Crystal, Functional, Hole barrier from the film into the substrate [eV]
Si(111) on top of La₂O₂S(0001), ML-r²SCAN+rVV10 with HSE06 band edges, 2.42